Neither calculated nor measured, every value below is a machine-learned model's estimate of what the named method would find. Some random noise has been added.

Going by estimated HSE06, the total vacancy-dopant binding energy for a vacancy with two Si and two Sb on neighbouring lattice sites in germanium (remark: all defects neutral) should be 2.91 eV.
System: the 1NN complex of the Nb-on-Si substitution with Re at a site normally held by Si in silicon (remark: all defects neutral); functional: estimated HSE06; pair binding energy: about 2.07 eV.
Estimated HSE06 pair stabilization energy (energy saved by combining two neutral defects into a neutral complex) for a substitutional Sn atom in the first coordination shell of an interstitial Ti atom in Ge (Fd-3m): 0.6 eV.
In this work, the trapping energy (energy released when the neutral cluster binds one more neutral interstitial) for an interstitial Cl atom held at the dopant-decorated vacancy BeV in Ge at the estimated HSE06 level is 3.09 eV.
For the complex formed when Na at an interstitial site joins a vacancy decorated with four Al on adjacent substitutional sites in silicon, the estimated HSE06 interstitial binding energy (relative to the existing neutral cluster and a distant neutral interstitial, positive if bound) is about 1.4 eV.
Within estimated HSE06, the pair binding energy (energy of the isolated neutral defects minus that of the neutral pair) for the first-neighbour pair formed by the B interstitial and one Ga atom in place of a host Ge atom in SiGe, ordered as zinc blende (the real alloy is random) comes to about 1.2 eV.
Within the estimated HSE06 approximation, the binding energy of the added interstitial for the B interstitial held at a vacancy decorated with three Se on adjacent substitutional sites in Ge (Fd-3m) (remark: all defects neutral) takes the value 1.45 eV.
For a single Na interstitial immediately neighbouring a single Cu interstitial in SiGe, ordered as zinc blende (the real alloy is random), estimated HSE06 gives the neutral binding energy (referenced to the two isolated neutral defects, positive if pairing is favoured) as about 0.7 eV.
The full dissociation energy (cost of separating the cluster into a vacancy and individual dopants, all neutral) obtained with estimated HSE06 for the vacancy-centred Zn4V cluster in Si is 6.8 eV.
Estimated HSE06 predicts the total neutral-cluster binding energy for the dopant-decorated vacancy Al3SV in germanium to be 3.7 eV.
